Machine-learning estimates, not calculations

Task: estimate the surrogate r2SCAN+rVV10 result for Fd-3m NdMg2(110) on P6/mmm ZrB2(10-11).
Answer: ideal work of separation (W_sep) 2.57 J/m2

Q: What does surrogate r2SCAN+rVV10 give for Pnma Nb2C(100) on P63/mmc Pt2B(0001)?
A: The ideal work of separation (W_sep) is 3.84 J/m2.

Q: What does surrogate r2SCAN+rVV10 give for SrAg₅(0001) (P6/mmm) on a Nb₂AlC(0001) (P6₃/mmc) substrate?
A: The ideal work of separation (W_sep) is 3.11 J/m2.

Q: What does surrogate r2SCAN+rVV10 give for Fm-3m Ni(111) on P4/mbm Ta3B2(100)?
A: The ideal work of separation (W_sep) is 4.77 J/m2.